Machine-learning estimates, not calculations

At the ML-estimated HSE06 level, an interstitial lithium atom neighboring an interstitial chlorine atom (Liᵢ–Clᵢ) in hexagonal gallium nitride (remark: shallow levels aren't counted) shows a transition level ε(+2/+1) measured from the VBM of 1.92 eV.
According to ML-estimated HSE06, a tellurium atom occupying an oxygen lattice site neighboring a tin atom occupying a hafnium lattice site (TeO–SnHf) in monoclinic hafnia (remark: shallow levels aren't counted) has a transition level ε(+8/+6) measured from the VBM of 0.25 eV.
According to ML-HSE06, an interstitial lithium atom neighboring a nitrogen atom occupying an oxygen lattice site (Liᵢ–N_O) in corundum (aluminum oxide) (remark: shallow levels aren't counted) has a transition level ε(+2/+1) measured from the VBM of 0.95 eV.
At the ML-HSE06 level, C on Al's site next to Hf on Al's site in zinc-blende AlAs (F-43m) (remark: shallow levels aren't counted) shows a transition level ε(0/-1) measured from the VBM of 2 eV.
At the estimated HSE06 level, Fe on Ce's site next to a vacancy of O in ceria (CeO2) (remark: shallow levels aren't counted) shows a transition level ε(+3/+2) measured from the VBM of 0.73 eV.
At the ML-estimated HSE06 level, an interstitial chromium atom neighboring an oxygen atom occupying a nitrogen lattice site (Crᵢ–O_N) in wurtzite aluminum nitride (remark: shallow levels aren't counted) shows a transition level ε(+4/+3) measured from the VBM of 0.05 eV.
According to estimated HSE06, the carbon vacancy neighboring a silicon-on-carbon antisite (VC–SiC) in 4H-silicon carbide (remark: shallow levels aren't counted) has a transition level ε(-1/-2) measured from the VBM of 2.74 eV.
According to ML-estimated HSE06, a molybdenum atom occupying a gallium lattice site neighboring a potassium atom occupying a gallium lattice site (MoGa–KGa) in β-gallium(III) oxide (remark: shallow levels aren't counted) has a transition level ε(+2/+1) measured from the VBM of 0.64 eV.
At the ML-predicted HSE06 level, an interstitial hydrogen atom neighboring a tantalum atom occupying a strontium lattice site (Hᵢ–Ta_Sr) in tetragonal STO (remark: shallow levels aren't counted) shows a transition level ε(+3/+2) measured from the VBM of 2.98 eV.
According to ML-HSE06, a phosphorus atom occupying an oxygen lattice site neighboring an aluminum atom occupying a zirconium lattice site (PO–AlZr) in monoclinic zirconium dioxide (P2₁/c) (remark: shallow levels aren't counted) has a transition level ε(+2/-2) measured from the VBM of 3.06 eV.
At the ML-HSE06 level, a scandium atom occupying a tungsten lattice site neighboring an arsenic atom occupying a selenium lattice site (ScW–AsSe) in 2H-tungsten diselenide (P6₃/mmc) (remark: shallow levels aren't counted) shows a transition level ε(-2/-3) measured from the VBM of 1.23 eV.
At the surrogate HSE06 level, an interstitial iron atom neighboring an interstitial chlorine atom (Feᵢ–Clᵢ) in diamond cubic silicon (Fd3̄m) (remark: shallow levels aren't counted) shows a transition level ε(+2/+1) measured from the VBM of 0.14 eV.
According to surrogate HSE06, N on O's site next to Sc on Si's site in alpha-quartz SiO2 (P3221) (remark: shallow levels aren't counted) has a transition level ε(+2/+1) measured from the VBM of 1.21 eV.
According to ML-HSE06, an interstitial copper atom neighboring substitutional arsenic (Cuᵢ–As_Ge) in α-germanium (remark: shallow levels aren't counted) has a transition level ε(+2/0) measured from the VBM of 0.55 eV.
According to ML-predicted HSE06, a carbon atom occupying a nitrogen lattice site neighboring an arsenic atom occupying a boron lattice site (CN–AsB) in h-boron nitride (P6₃/mmc) (remark: shallow levels aren't counted) has a transition level ε(0/-1) measured from the VBM of 4.14 eV.
According to estimated HSE06, substitutional ruthenium neighboring substitutional magnesium (RuC–MgC) in cubic diamond (carbon) (remark: shallow levels aren't counted) has a transition level ε(0/-1) measured from the VBM of 4.2 eV.
At the estimated HSE06 level, an interstitial chromium atom neighboring a silver atom occupying a silicon lattice site (Crᵢ–Ag_Si) in sinoite (disilicon dinitride oxide) (remark: shallow levels aren't counted) shows a transition level ε(0/-1) measured from the VBM of 2.21 eV.
According to surrogate HSE06, interstitial nitrogen neighboring a boron atom occupying a silicon lattice site (Nᵢ–B_Si) in beta-silicon nitride (P6₃/m) (remark: shallow levels aren't counted) has a transition level ε(+1/0) measured from the VBM of 1.18 eV.
According to estimated HSE06, an yttrium atom occupying a zirconium lattice site neighboring an iron atom occupying a zirconium lattice site (YZr–FeZr) in HZO (HfZrO₄) (Pc) (alloy with ordered site occupancy) (remark: shallow levels aren't counted) has a transition level ε(0/-1) measured from the VBM of 1.03 eV.
At the estimated HSE06 level, a zirconium atom occupying an yttrium lattice site neighboring a titanium atom occupying an yttrium lattice site (ZrY–TiY) in cubic yttria (remark: shallow levels aren't counted) shows a transition level ε(0/-1) measured from the VBM of 5.27 eV.
According to ML-estimated HSE06, interstitial F next to interstitial K in anatase TiO2 (I41/amd) (remark: shallow levels aren't counted) has a transition level ε(+1/0) measured from the VBM of 1.01 eV.
According to ML-estimated HSE06, a magnesium atom occupying a hafnium lattice site neighboring a boron atom occupying a silicon lattice site (MgHf–BSi) in hafnon (hafnium silicate) (remark: shallow levels aren't counted) has a transition level ε(0/-1) measured from the VBM of 1.02 eV.
According to surrogate HSE06, In on Mg's site next to interstitial H in MgO (Fm-3m) (remark: shallow levels aren't counted) has a transition level ε(+2/0) measured from the VBM of 4.18 eV.
At the estimated HSE06 level, a scandium atom occupying a tungsten lattice site neighboring a boron atom occupying a tungsten lattice site (ScW–BW) in tungstenite (tungsten disulfide) (P6₃/mmc) (remark: shallow levels aren't counted) shows a transition level ε(-2/-3) measured from the VBM of 1.23 eV.